Task: estimate the ML-r²SCAN+rVV10 with HSE06 band edges result for a hexagonal PtSn(10-10) contact on orthorhombic Sr3Sn2O7(100) (remark: this method failed a lab check).
Answer: electron barrier 0.6 eV

Task: estimate the ML-r²SCAN+rVV10 with HSE06 band edges result for P42/mnm TaO2(100) on P63/mmc WSe2(0001) (remark: this method failed a lab check).
Answer: electron barrier 0.7 eV

Task: estimate the ML-r²SCAN+rVV10 with HSE06 band edges result for a W(100) (Im-3m) contact on monoclinic Zn2V2O7(021) (remark: this method failed a lab check).
Answer: electron barrier 0.3 eV

Q: What does ML-r²SCAN+rVV10 with HSE06 band edges give for a cubic Al(111) contact on cubic NaCl(100) (remark: this method failed a lab check)?
A: The electron barrier is 2.8 eV.

Q: What does ML-r²SCAN+rVV10 with HSE06 band edges give for a hexagonal WC(10-10) contact on rhombohedral CaPtF6(01-12) (remark: this method failed a lab check)?
A: The electron barrier is 1.4 eV.

Task: estimate the ML-r²SCAN+rVV10 with HSE06 band edges result for a hexagonal Nd(0001) contact on orthorhombic GdScO3(100) (remark: this method failed a lab check; 4f levels left out).
Answer: electron barrier 1.7 eV

Q: What does ML-r²SCAN+rVV10 with HSE06 band edges give for Pm-3m NiAl(110) on P42/mnm CoF2(100) (remark: this method failed a lab check)?
A: The electron barrier is 2.5 eV.

Q: What does ML-r²SCAN+rVV10 with HSE06 band edges give for a hexagonal ThNi2(10-10) contact on cubic BaO(100) (remark: this method failed a lab check)?
A: The electron barrier is 0.5 eV.

Task: estimate the ML-r²SCAN+rVV10 with HSE06 band edges result for P6/mmm HfB2(10-11) on I41/a CaMoO4(001) (remark: this method failed a lab check).
Answer: electron barrier 0.6 eV

Task: estimate the ML-r²SCAN+rVV10 with HSE06 band edges result for a cubic MgPd(110) contact on rhombohedral Ga2O3(0001) (remark: this method failed a lab check).
Answer: electron barrier 0.8 eV

Q: What does ML-r²SCAN+rVV10 with HSE06 band edges give for an orthorhombic Nb3B4(001) contact on rhombohedral MgCN2(01-12) (remark: this method failed a lab check)?
A: The electron barrier is 1.5 eV.

Task: estimate the ML-r²SCAN+rVV10 with HSE06 band edges result for I4/mcm Ta2Si(101) on R-3m GeSb2Te4(0001) (remark: this method failed a lab check).
Answer: electron barrier 0.1 eV